Neural-network predictions (not first-principles results)

ML-r2SCAN+rVV10 predicts that a (131)-oriented surface of orthorhombic MgLi2I4 [Cmmm, #65] has a surface energy per unit area of 0.24 J/m^2.
ML-DFT (r2SCAN) predicts that cubic Sr8As12Se19S19 [I23, #197] has a low-frequency dielectric constant of 12.0.
ML-r2SCAN+U gives trigonal TiSmSbO6 [P312, #149] (remark: without LO-TO splitting) an ω_max(Γ) of 704 cm⁻¹.
ML-DFT (r2SCAN) predicts that a dilute solid solution of phosphorus in cubic Ir [Fm-3m, #225] has a solution energy relative to the elemental solute of 1.24 eV.
ML-DFT (r2SCAN) predicts that Li dissolved in Cu at 400 K has a segregation free energy at grain boundaries (ΔF_seg) of -0.28 eV.
ML-r2SCAN+rVV10 gives a ScB2(10-11) (P6/mmm)/Cs2PbCl6(111) (Fm-3m) stack (remark: this method failed a lab check) a work of separation W_sep of 1.98 J/m^2.
ML-hybrid DFT (HSE06) predicts that BiVSiO6 [P-1] has an estimated bandgap energy of 3.56 eV.
ML-r2SCAN+rVV10 gives trigonal Bi2S [P-3m1, #164] an estimated bandgap energy of 0.00 eV.
ML-DFT (r2SCAN) gives a neutral Mn vacancy in Mn4Au5Al3 [P3m1] (Mn-rich) a formation energy E_f of 0.50 eV.
ML-r2SCAN+U and HSE06 predicts that hexagonal VTaAc2O6 [P-6m2, #187] has a high-frequency dielectric constant of 5.70.
ML-DFT (r2SCAN) gives a neutral In vacancy in BaPdIn2Sn [P4/mcc] (In-rich) a formation energy E_f of 1.25 eV.
ML-r2SCAN+rVV10 predicts that non-crystalline Te42Ge39Ta19 (remark: a learned potential made the glass) has a per-atom formation energy of -0.05 eV/atom.
ML-r2SCAN, from the Fermi surface predicts that tetragonal Ni4Sr [I-4m2, #119] has a direction-averaged plasma frequency of 2.89 eV.
ML-HSE06+SOC predicts that the GaAs0.1875P0.8125/In0.625Ga0.375As heterojunction, pseudomorphic on Al0.875Ga0.125As(001) (remark: this method failed a lab check) has a conduction band discontinuity ΔEc (positive if higher in In0.625Ga0.375As) of -0.59 eV.
ML-DFT (r2SCAN) predicts that La dissolved in Ru at 600 K has a segregation free energy at grain boundaries (ΔF_seg) of -1.61 eV.
ML-r2SCAN+rVV10 with HSE06 band edges gives the Mg_{Ca} defect in triclinic Mg2CaCs15Si3As11 [P-1, #2] (at the chemical potential limit most favorable to the defect) (remark: further charges may be stable) a formation energy ΔEf with the Fermi level at the center of the bandgap of 0.03 eV.